Surrogate-model predictions for materials that may not exist (not calculations)

Nb3MgBi6O18 (P1) was studied in ML-r2SCAN meta-GGA, where its average electron effective mass equals 4.9 mₑ.
Within ML-r2SCAN meta-GGA, MoCoSc (Pm) is found to have a shear modulus of 51 GPa.
Within ML-r2SCAN and r2SCAN+rVV10, Cd3Se3S (Fmm2) is found to have a static εr of 10.1.
Within ML-r2SCAN+rVV10 with HSE06 band edges, the platinum(111)–single-layer palladium disulfide interface (remark: this method failed a lab check) is found to have a ΦBn of 0.79 eV.